{"formula": "K(110) on Sc2Si2O7(110) (thortveitite structure)", "xc": "ML-r2SCAN+rVV10", "remark": "this method failed a lab check", "work of separation (WoS) [J/m²]": 0.43}
{"formula": "Y(0001) on RuO2(100) (rutile structure)", "xc": "ML-r2SCAN+rVV10", "remark": "this method failed a lab check", "work of separation (WoS) [J/m²]": 5.68}
{"formula": "nickel(001)/molybdenum monocarbide (10−10) interface", "xc": "ML-r2SCAN+rVV10", "remark": "this method failed a lab check", "work of separation (WoS) [J/m²]": 5.16}
{"formula": "cobalt aluminide (110)/Sr-terminated strontium zirconate (101) interface", "xc": "ML-r2SCAN+rVV10", "remark": "this method failed a lab check", "work of separation (WoS) [J/m²]": 1.21}
{"formula": "lithium(110)/hafnium disilicide (101) interface", "xc": "ML-r2SCAN+rVV10", "remark": "this method failed a lab check", "work of separation (WoS) [J/m²]": 2.03}
{"formula": "Ru(0001) on CoSi(001) (FeSi structure)", "xc": "ML-r2SCAN+rVV10", "remark": "this method failed a lab check", "work of separation (WoS) [J/m²]": 4.39}
{"formula": "scandium(0001)/dinickel boride (101) interface", "xc": "ML-r2SCAN+rVV10", "remark": "this method failed a lab check", "work of separation (WoS) [J/m²]": 4.55}
{"formula": "bismuth(0001)/corundum-type indium oxide (11−20) interface", "xc": "ML-r2SCAN+rVV10", "remark": "this method failed a lab check", "work of separation (WoS) [J/m²]": 0.56}
{"formula": "Ga(010) on Ta-ended Ta2AlC(0001) (211 MAX structure)", "xc": "ML-r2SCAN+rVV10", "remark": "this method failed a lab check", "work of separation (WoS) [J/m²]": 3.75}
{"formula": "cadmium(0001)/calcium stannate (001) interface", "xc": "ML-r2SCAN+rVV10", "remark": "this method failed a lab check", "work of separation (WoS) [J/m²]": 0.78}
{"formula": "barium(110)/tantalum(V) nitride (011) interface", "xc": "ML-r2SCAN+rVV10", "remark": "this method failed a lab check", "work of separation (WoS) [J/m²]": 1.64}
{"formula": "tungsten(110)/magnesium diboride (10−11) interface", "xc": "ML-r2SCAN+rVV10", "remark": "this method failed a lab check", "work of separation (WoS) [J/m²]": 3.90}